# Machine-learning estimates for real and hypothetical materials (not calculations)

We ran ML-r2SCAN+rVV10 with HSE06 band edges on the V_In defect in rhombohedral InAgSeS (R-3) (remark: further charges may be stable) and found that its (0/−) acceptor level above the valence band is 0.5 eV. We ran ML-r2SCAN with HSE06 band edges on Te on Sb's site in BaSb2O6 (P-31m) (remark: further charges may be stable) and found that its (0/−) acceptor level above the valence band is 4.0 eV. When C on Te's site in BaCu2Te2 (Fddd) is calculated with ML-HSE (remark: further charges may be stable), the (0/−) acceptor level above the valence band is 0.3 eV. When the H_i defect in hexagonal BiCuO2 (P6_3/mmc) is calculated with ML-HSE (remark: further charges may be stable), the (0/−) acceptor level above the valence band is 1.5 eV. When Ag on Cu's site in YCuO2 (R-3m) is calculated with ML-HSE (remark: further charges may be stable), the (0/−) acceptor level above the valence band is 2.9 eV. When the Zn_Ge defect in cubic Mg2Ge (Fm-3m) is calculated with ML-r2SCAN with HSE06 band edges (remark: further charges may be stable), the (0/−) acceptor level above the valence band is 0.2 eV. When the Fe_Ca defect in tetragonal Ca4Sb2O (I4/mmm) is calculated with ML-r2SCAN+rVV10 with HSE06 band edges (remark: further charges may be stable), the (0/−) acceptor level above the valence band is 1.4 eV. We ran ML-HSE on the Zn_La defect in orthorhombic La3InPo6 (Cmc2_1) (remark: further charges may be stable) and found that its (0/−) acceptor level above the valence band is 0.1 eV. When the P_Ga defect in cubic GaAl3P4 (P-43m) is calculated with ML-HSE (remark: further charges may be stable), the (0/−) acceptor level above the valence band is 2.2 eV. We ran ML-r2SCAN with HSE06 band edges on the Pd_Mg defect in tetragonal MgZrN2 (I4_1/amd) (remark: further charges may be stable) and found that its (0/−) acceptor level above the valence band is 1.4 eV. We ran ML-HSE on Mo on Nb's site in Ba4Nb2O9 (P63/m) (remark: further charges may be stable) and found that its (0/−) acceptor level above the valence band is 4.1 eV. When the Mg_Ge defect in cubic In2Ge2O7 is calculated with ML-r2SCAN with HSE06 band edges (remark: further charges may be stable), the (0/−) acceptor level above the valence band is 1.0 eV. When Cu on Sn's site in Cu3SnO5 (P4bm) is calculated with ML-HSE (remark: further charges may be stable), the (0/−) acceptor level above the valence band is 0.6 eV. When the Al_N defect in cubic AlN (F-43m) is calculated with ML-r2SCAN with HSE06 band edges (remark: further charges may be stable), the (0/−) acceptor level above the valence band is 3.9 eV. We ran ML-r2SCAN with HSE06 band edges on C on P's site in InPTe4 (P-42c) (remark: further charges may be stable) and found that its (0/−) acceptor level above the valence band is 0.3 eV. We ran ML-HSE on the Li_Cd defect in orthorhombic CdBe2Se3 (Fdd2) (remark: further charges may be stable) and found that its (0/−) acceptor level above the valence band is 0.2 eV.